| Crystal | Space group | System | Theory | Remark | Result |
|---|---|---|---|---|---|
| orthorhombic iron indium gallium oxide Fe2In3GaO9 | Cmcm, orthorhombic | - | ML-r²SCAN+U | - | conduction-band effective mass 0.5 m_e |
| Mg3La on AlSb(110) | - | - | ML-r²SCAN with HSE06 band edges | this method failed a lab check | Schottky barrier height for electrons 0.7 eV |
| trigonal CsMn2Pd24Sb6 | P3m1, trigonal | - | ML-r²SCAN | - | plasma frequency ω_p 2.7 eV |
| monoclinic C12H10Sb2Br2S2 | Cc, monoclinic | - | ML-r²SCAN+rVV10 | - | conduction-band effective mass 3 m_e |
| a-In2O3-ZnO-Ga2O3 (molar ratio 36.6:47.3:16) | - | - | ML-r²SCAN | a learned potential made the glass | zero-frequency dielectric constant 14 |
| hexagonal uranium tungsten nitride U2W3N6 | P63/mcm, hexagonal | neutral V(N), in the nitrogen-rich limit | ML-r²SCAN | - | energy of formation 2.6 eV |
| amorphous W43Mg44Al13 | - | - | ML-r²SCAN | a learned potential made the glass | density 8.2 g/cm^3 |
| AlxGa1−xAs (x = 0.5625)/InxAl1−xP (x = 0.1875) heterostructure on MgS0.4375Se0.5625(001) | - | - | ML-HSE06+SOC | this method failed a lab check | CBO (second layer − the first layer) -0.4 eV |
| Ge/GaP1−xSbx (x = 0.4375) heterostructure on GaP(001) | - | - | ML-HSE06+SOC | this method failed a lab check | CBO (second layer − the first layer) -0.1 eV |
| SrCaGe(001) on a GdTaO4(001) substrate | - | - | ML-r²SCAN+rVV10 with HSE06 band edges | 4f levels left out | VBO (film − the substrate) 4.8 eV |
| trigonal RaS3SnTe | P-3m1, trigonal | - | ML-HSE | - | predicted E_gap 0.2 eV |
| a-Sb65Se31S4 (at.%) | - | - | ML-r²SCAN | a learned potential made the glass | zero-frequency dielectric constant 40 |